Rough figures, taken from calculations and perturbed at random.

For reference, the approximate hybrid DFT (HSE06) binding energy of the complex for neutral pair from neutral constituents (positive if bound) for a defect pair of the aluminum vacancy and a calcium-on-aluminum substitution in α-Al₂O₃ (remark: Ca_Al–v_Al(0) can rearrange into a lower defect; Ca_Al–v_Al can rearrange into a lower defect; v_Al can rearrange into a lower defect) is 1.8 eV.
Method: approximate r²SCAN+rVV10 with HSE06 band edges; property: valence band offset Ev(GaSe) − Ev(WSTe); structure: WSTe on GaSe (remark: this method failed a lab check: barrier for holes); value: about -1.53 eV.
Approximate hybrid DFT (HSE06) | S on O's site next to S on O's site in wurtzite ZnO (P63mc) | binding energy of the complex for neutral pair from neutral constituents (positive if bound) | about -0.03 eV
Q: What is the approximate hybrid DFT (HSE06) binding energy of the complex for EF = Ev + Eg/2 (positive if bound) for a defect pair of a tin-on-zinc substitution and a copper-on-zinc substitution in zincite (OZn)? A: about 0.2 eV.
For the energy barrier for migration within the (0 0 1) plane of migration of the manganese interstitial in hexagonal La₂O₃ (P-3m1, no. 164, q=+3, unpaired electrons: 4) (remark: The lowest form's or the saddle's largest moves, in the smaller cell and then in HSE06, add up to over 0.8 Å, so HSE06's value is less sure), approximate DFT (r2SCAN) yields 0.9 eV.
In the approximate DFT (r2SCAN) description of migration of the Sb_Si–V_Si pair in 3C-CSi (F-43m, no. 216, q=+1, unpaired electrons: 2), the energy of the highest saddle point for an impurity jump is 5.08 eV.
We consider N in an hcp Co matrix (T = 700 K), for which the approximate DFT (r2SCAN) solute segregation energy at the strongest trapping site is -0.6 eV.
The approximate r²SCAN+rVV10 with HSE06 band edges prediction for the Schottky barrier to the valence band of a CuMnAs(100) contact on SiB₃(110) (remark: this method failed a lab check: a barrier's change between two metals on one substrate) is about 0.86 eV.
For the trap level Et − Ev (+/0) of a defect pair of the boron vacancy and a carbon-on-nitrogen substitution in BN (F-43m, no. 216) (remark: C_N–v_B(+1) can rearrange into a lower defect; C_N–v_B can rearrange into a lower defect), approximate hybrid DFT (HSE06) yields about -0.3 eV.
Approximate HSE06+SOC puts the segregation energy with respect to a bulk site for the Sb_Si defect with 3 Ge and 1 Si in its coordination shell at site 1 in plane 5 of the Si₀.₅Ge₀.₅/a-Ti₀.₅₀(Si,Ge)0.50 junction (wide sample 3) at about -0.89 eV.
Entry for N substituting for Ge or Si at the Si/Si₀.₇₅Ge₀.₂₅(001) interface (areal density 1.66 × 10¹⁴ cm⁻²) (remark: another sort of site lies lower; the alloy is an ordered stand-in; a nearly equal site gives another shift): approximate DFT (r2SCAN) energy of an interstitial in bulk Si relative to the main interface site = -0.33 eV.
Within approximate hybrid DFT (HSE06), the migration barrier in all three dimensions for migration of the Mg_B–V_B pair in zinc blende AsB (F-43m, no. 216, q=-4) (remark: The guest and the vacancy have formal charges of one sign, so they may repel, and be kept together only by the definition; The r2SCAN search in 216 sites also met a path whose top is at only about 3.3 eV; The program warned of excitonic_instability at the lowest form or on the highest hop, so an electronic state may not be the lowest; At the highest saddle the closed shell isn't the lowest electronic state; In r2SCAN a state with 2 unpaired electrons is lower at the lowest form or the saddle, and no path was calculated in it) comes to 4.54 eV.
The Schottky barrier to the valence band that approximate r²SCAN with HSE06 band edges assigns to the MoIr/diamond(110) metal-semiconductor junction (remark: this method failed its lab check) is about 1.08 eV.
The approximate r²SCAN+rVV10 with HSE06 band edges value of the conduction band offset Ec(SrTiO₃) − Ec(SrCuAs) for Pm-3m SrTiO3(100) on P63/mmc SrCuAs(10-10) is -0.96 eV.
The approximate HSE06+SOC value of the valence band offset Ev(CdS₀.₇₅Te₀.₂₅) − Ev(MgSe₀.₈₇₅Te₀.₁₂₅) for the CdS₀.₇₅Te₀.₂₅/MgSe₀.₈₇₅Te₀.₁₂₅ interface on a (001) GaSb substrate is 0.51 eV.
Note that the approximate DFT (r2SCAN) trap level Et − Ev (+/0) for a defect pair of a magnesium-on-zinc substitution and a silver-on-zinc substitution in wurtzite OZn is about -0.31 eV.
The migration barrier in all three dimensions that approximate hybrid DFT (HSE06) assigns to B migration by the vacancy mechanism in InP (F-43m, zinc-blende, on In's site, paired with a vacancy of In, charge -3) is about 3.27 eV.
